All values below are estimates from a machine-learned model of what the named method would give, not calculations or measurements. Some random noise has been added.

Based on surrogate r2SCAN, the relaxed separation energy per unit area for silver (111) bonded to tantalum(V) nitride (110) with 8.9 atoms of O per square nanometre in between (remark: not checked against measurements) is estimated at 1.3 J m⁻².
The value we adopt for the surrogate r2SCAN+rVV10 relaxed separation energy per unit area of the antimony (0001)-on-corundum-type alumina (0001) interface carrying 1.3e15 atoms/cm² of F (remark: this method failed a lab check: a work of adhesion's change between two substrates) is about 1.31 J m⁻².
The work of adhesion (energy per area to part the interface into relaxed surfaces, leaving the impurity where the energy is lower) for the titanium nitride (001)/tantalum(V) nitride (110) interface with C at a dose of 3.6e14 cm^-2 (remark: not checked against measurements), according to surrogate r2SCAN, is about 0.8 J m⁻².
In the surrogate r2SCAN+rVV10 description of a film of thallium (0001) on β-gallia-type gallium oxide (100) with an amount of O equivalent to 1.21 ML at the interface (remark: this method failed a lab check: a work of adhesion's change between two substrates), the relaxed work of separation (impurity left on the energetically preferred surface) is 0.3 J m⁻².
Surrogate r2SCAN relaxed separation work for the calcium (111)-on-Al-terminated Ti2AlC (0001) interface carrying F at 9.3 atoms per nm² (remark: not checked against measurements): about 0.72 J m⁻².
Result for a layer of tungsten (110) on a substrate of niobium pentoxide (111) with 0.71 ML of C sandwiched between them (remark: this method failed a lab check: a work of adhesion's change between two substrates), surrogate r2SCAN+rVV10 level, work of separation (relaxed, with the impurity staying on whichever surface gives the lower energy): about 0.7 J m⁻².
With exchange and correlation described by surrogate r2SCAN, the work of separation after relaxation for the interface between calcium (111) and C-terminated tungsten carbide (0001) containing F at a coverage of 3/4 ML (remark: not checked against measurements) is 4.2 J m⁻².
With the surrogate r2SCAN+rVV10 functional, the separation energy per unit area (after relaxation, impurity kept on the side that minimizes the energy) for the antimony (0001)/Si-terminated cobalt monosilicide (111) interface after the addition of S at 7.5 atoms per nm² (remark: this method has passed no lab check, and failed one on pairs that react) works out to 0.37 J m⁻².
Entry for a layer of silver (001) on a substrate of niobium pentoxide (111) with 4.0e14 Ti atoms per square centimetre sandwiched between them (remark: this method failed a lab check: a work of adhesion's change between two substrates): surrogate r2SCAN+rVV10 relaxed separation energy per unit area = 0.8 J m⁻².
System: the copper (111)/baddeleyite-type hafnium oxide (-111) junction incorporating a sheet density of 6.9e14 Cr atoms per cm² (remark: not checked against measurements); functional: surrogate r2SCAN; relaxed work of separation: 1.4 J m⁻².
The surrogate r2SCAN prediction for the relaxed separation energy per unit area of tin (100) in contact with Hf-terminated strontium hafnate (101) across an interface containing H at an areal density of 13.6 nm^-2 (remark: not checked against measurements) is about 0.0 J m⁻².
If you need the relaxed work of adhesion for a layer of cadmium (0001) on a substrate of lithium niobate (11-20) with 4.9 atoms/nm² of B sandwiched between them (remark: this method failed a lab check: a work of adhesion's change between two substrates), surrogate r2SCAN+rVV10 gives about 0.5 J m⁻².
For a layer of hafnium (0001) on a substrate of baddeleyite-type hafnium oxide (111) with O at a coverage of 0.61 ML sandwiched between them (remark: not checked against measurements), surrogate r2SCAN gives the work of separation (relaxed separated slabs minus the joined interface, per unit area, with the impurity on its preferred side) as about 1.4 J m⁻².
For the rhodium (001)/β-silicon nitride-type silicon nitride (0001) interface with an amount of Mn equivalent to 0.67 ML (remark: this method failed its lab check), the surrogate r2SCAN+rVV10 work of separation (relaxed, with the impurity staying on whichever surface gives the lower energy) is about 3.9 J m⁻².
